Surrogate-model predictions

Crystal & Method & Remark & Result \\
\hline
film of HoTe (100) (Fm$\bar{3}$m) on Ho (0001) (P6$_{3}$/mmc) & ML-predicted r2SCAN+rVV10 & - & separation work 1.44 J/m² \\
Pt$_{3}$Sn (111)/Nb$_{2}$C (01$\bar{1}$1) interface & ML-predicted r2SCAN+rVV10 & this method has passed no lab check, and failed one on pairs that react & ideal work of separation (W$_{sep}$) 3.46 J/m² \\
film of LaGaO$_{3}$ (001) (Pnma) on KTaO$_{3}$ (110) (Pm$\bar{3}$m) & ML-predicted r2SCAN+rVV10 & - & separation work 2.99 J/m² \\
film of LaSn$_{3}$ (110) (Pm$\bar{3}$m) on PdS (110) (P4$_{2}$/m) & ML-predicted r2SCAN+rVV10 & this method failed a lab check: work of separation & separation work 2.13 J/m² \\
P63/mmc Hf(0001) on Fd-3m HfW2(111) & ML-predicted r2SCAN+rVV10 & - & separation work 6.35 J/m² \\
film of Ir (100) (Fm$\bar{3}$m) on Nb$_{4}$N$_{5}$ (001) (I4/m) & ML-predicted r2SCAN+rVV10 & - & separation work 3.33 J/m² \\
film of PdTe$_{2}$ (0001) (P$\bar{3}$m1) on V$_{2}$GaC (0001) (P6$_{3}$/mmc) & ML-predicted r2SCAN+rVV10 & - & separation work 2.94 J/m² \\
film of YSi (111) (Cmcm) on DyCl$_{3}$ (010) (Cmcm) & ML-predicted r2SCAN+rVV10 & this method failed a lab check: work of separation & separation work 0.72 J/m² \\
P6/mmm YCu5(10-10) on I4/mcm RbN3(101) & ML-predicted r2SCAN+rVV10 & this method failed a lab check: work of separation & separation work 0.76 J/m² \\
Pm-3m YbPd(111) on P63mc MoN(10-10) & ML-predicted r2SCAN+rVV10 & - & separation work 2.71 J/m² \\
film of PtGe (011) (Pnma) on YCuO$_{2}$ (10$\bar{1}$0) (P6$_{3}$/mmc) & ML-predicted r2SCAN+rVV10 & this method failed a lab check: work of separation & separation work 0.95 J/m² \\
Mg (0001)/PbO (001) interface & ML-predicted r2SCAN+rVV10 & this method failed a lab check: a work of adhesion's change between two substrates & ideal work of separation (W$_{sep}$) 0.32 J/m² \\
film of BiNbO$_{4}$ (010) (Pnna) on KMgH$_{3}$ (110) (Pm$\bar{3}$m) & ML-predicted r2SCAN+rVV10 & - & separation work 0.72 J/m² \\
film of ScTe (10$\bar{1}$3) (P6$_{3}$/mmc) on HfTe$_{2}$ (0001) (P$\bar{3}$m1) & ML-predicted r2SCAN+rVV10 & - & separation work 0.89 J/m² \\
Fm-3m Au(110) on Cmcm ZrSi2(021) & ML-predicted r2SCAN+rVV10 & - & separation work 2.6 J/m² \\
RuAl(110) on NiSi2(110) (fluorite structure) & ML-predicted r2SCAN+rVV10 & this method has passed no lab check, and failed one on pairs that react & ideal work of separation (W$_{sep}$) 4.12 J/m² \\